crystal	space group	theory	onset of direct absorption at 10 per μm [eV]
triclinic C7H4Ag2O6S	P-1, #2	ML-r2SCAN+rVV10 shifted to the HSE06 gap	4.37
monoclinic Tl2MnI4Cl2	C2/m, #12	ML-r2SCAN+U+rVV10 shifted to the HSE06 gap	1.34
orthorhombic Li2PdS3	Fdd2, #43	ML-r2SCAN shifted to the HSE06 gap	1.71
monoclinic Na2BeSiO4	Cm, #8	ML-r2SCAN shifted to the HSE06 gap	7.91